Surrogate-model predictions for materials that may not exist:

When amorphous 60.5SrO-31.4TiO₂-8.1Al₂O₃ (mol%) is calculated with ML-r2SCAN+rVV10 (remark: a learned potential made the glass), the dens. is 4.08 g/cm³.
When amorphous 66.7SiO₂-24SrO-9.3B₂O₃ (mol%) is calculated with ML-r2SCAN+rVV10 (remark: a learned potential made the glass), the dens. is 2.80 g/cm³.
When amorphous Si79Y21 oxynitride with 40% N is calculated with ML-r2SCAN+rVV10 (remark: a learned potential made the glass), the dens. is 3.31 g/cm³.
We ran ML-r2SCAN+rVV10 on amorphous As₃₄Zn₁₄Te₅₂ (remark: a learned potential made the glass) and found that its dens. is 5.33 g/cm³.
When amorphous Sb₁₈Nb₉Se₇₃ is calculated with ML-r2SCAN+rVV10 (remark: a learned potential made the glass), the dens. is 4.83 g/cm³.
When amorphous 62HfO₂-16.5Al₂O₃-10.1Sc₂O₃-11.4MgO (mol%) is calculated with ML-r2SCAN+rVV10 (remark: a learned potential made the glass), the dens. is 6.87 g/cm³.
We ran ML-r2SCAN+rVV10 on amorphous As50Ge45Si5 oxide (remark: a learned potential made the glass) and found that its dens. is 3.86 g/cm³.
When amorphous 88Al₂O₃-12Nb₂O₅ (mol%) is calculated with ML-r2SCAN+rVV10 (remark: a learned potential made the glass), the dens. is 3.51 g/cm³.
We ran ML-r2SCAN+rVV10 on amorphous 39.1Ta₂O₅-55.1HfO₂-5.8Nb₂O₅ (mol%) (remark: a learned potential made the glass) and found that its dens. is 7.94 g/cm³.
We ran ML-r2SCAN+rVV10 on amorphous Ge23Sn10Se67 (remark: a learned potential made the glass) and found that its dens. is 4.41 g/cm³.
We ran ML-DFT (r2SCAN) on amorphous Si₈₇Fe₈Pb₅ (remark: a learned potential made the glass) and found that its dens. is 4.05 g/cm³.
When non-crystalline Si-Al-O-N (cation ratio Si:Al = 55:45, N/(N+O) = 0.5) is calculated with ML-r2SCAN+rVV10 (remark: a learned potential made the glass), the dens. is 2.95 g/cm³.
We ran ML-r2SCAN+rVV10 on amorphous La₀.₇₈Hf₀.₂₂O₀.₆₆N₀.₆₃₄ (remark: a learned potential made the glass) and found that its dens. is 6.81 g/cm³.
We ran ML-DFT (r2SCAN) on Fe₄₂Y₂₉B₂₃Si₆ glass (remark: a learned potential made the glass) and found that its dens. is 5.50 g/cm³.
When amorphous 51.6Al₂O₃-38.7CaO-9.7Ga₂O₃ (mol%) is calculated with ML-r2SCAN+rVV10 (remark: a learned potential made the glass), the dens. is 3.23 g/cm³.
We ran ML-r2SCAN+rVV10 on amorphous Si₀.₈₅Zr₀.₁₅O₁.₁₀₆N₀.₅₉₆ (remark: a learned potential made the glass) and found that its dens. is 3.03 g/cm³.
We ran ML-DFT (r2SCAN) on Fe₅₉B₁₉Al₂₂ glass (remark: a learned potential made the glass) and found that its dens. is 6.11 g/cm³.
When amorphous Ge₂₆Sb₁₁Se₅₅S₈ is calculated with ML-r2SCAN+rVV10 (remark: a learned potential made the glass), the dens. is 4.33 g/cm³.
When amorphous 39.9B₂O₃-50.3GeO₂-9.8ZnO (mol%) is calculated with ML-r2SCAN+rVV10 (remark: a learned potential made the glass), the dens. is 2.84 g/cm³.
We ran ML-r2SCAN+rVV10 on amorphous Si58Ta42 oxide (remark: a learned potential made the glass) and found that its dens. is 4.49 g/cm³.
When amorphous 56.3SiO₂-14.9P₂O₅-28.7CaO (mol%) is calculated with ML-r2SCAN+rVV10 (remark: a learned potential made the glass), the dens. is 2.57 g/cm³.
When amorphous B37Ba32Si31 oxide is calculated with ML-r2SCAN+rVV10 (remark: a learned potential made the glass), the dens. is 3.63 g/cm³.
We ran ML-DFT (r2SCAN) on amorphous Al53Co23B24 (remark: a learned potential made the glass) and found that its dens. is 4.38 g/cm³.
We ran ML-r2SCAN+rVV10 on amorphous 35.1Ga₂O₃-64.9SnO₂ (mol%) (remark: a learned potential made the glass) and found that its dens. is 6.04 g/cm³.